Surrogate-model predictions

zinc blende SiGe (F-43m), phosphorus-beryllium pair (P_Ge–Be_i), alloy in an ordered configuration; ML-estimated HSE06; binding energy of the complex for P_Ge (q = +1) + Be_i (q = 0) -> (P_Ge–Be_i) (q = +1) (positive if bound) 0.3 eV
Ge, complex of substitutional niobium and substitutional vanadium; surrogate HSE06 (remark: shallow levels aren't counted); (+2/0) defect level above the top of the valence band 0.05 eV
HfZrO4 (Pc), titanium-nitrogen pair (Ti_Zr–N_i), alloy in an ordered configuration; estimated HSE06; binding energy of the complex for Ti_Zr (q = -1) + N_i (q = -1) -> (Ti_Zr–N_i) (q = -2) (positive if bound) 0.1 eV
wurtzite GaN (P63mc), Cd on Ga's site next to Sr on Ga's site; surrogate HSE06 (remark: shallow levels aren't counted); (+1/0) defect level above the top of the valence band 0.16 eV
h-BN, magnesium-tantalum pair (Mg_B–Ta_B); ML-HSE06; binding energy of the complex for Mg_B (q = 0) + Ta_B (q = +2) -> (Mg_B–Ta_B) (q = +2) (positive if bound) 1.3 eV
rhombohedral LiTaO3, interstitial sulfur (S_i) diffusion, -2 charge state; ML-estimated r2SCAN; migration barrier 1.21 eV
anatase TiO2, lanthanum-selenium pair (La_Ti–Se_O); estimated HSE06; binding energy of the complex for La_Ti (q = -1) + Se_O (q = +2) -> (La_Ti–Se_O) (q = +1) (positive if bound) 0.44 eV
monoclinic HfO2 (P21/c), rhenium-oxygen pair (Re_Hf–O_i); surrogate HSE06 (remark: shallow levels aren't counted); (−1/−2) defect level above the top of the valence band 4.1 eV
tungstenite (WS2) (P63/mmc), carbon-carbon pair (C_S–C_S); estimated HSE06; binding energy of the complex for C_S (q = 0) + C_S (q = 0) -> (C_S–C_S) (q = 0) (positive if bound) 1.37 eV
ZnO, tin-copper pair (Sn_Zn–Cu_i); ML-estimated HSE06 (remark: shallow levels aren't counted); (+4/+3) defect level above the top of the valence band 0.11 eV
hexagonal La2O3, chlorine-vacancy pair (Cl_O–V_O); estimated HSE06 (remark: shallow levels aren't counted); (+3/+2) defect level above the top of the valence band 3.77 eV
GaAs, arsenic-germanium pair (As_Ga–Ge_Ga); ML-estimated HSE06; binding energy of the complex for Fermi energy at mid-gap (positive if bound) -0.1 eV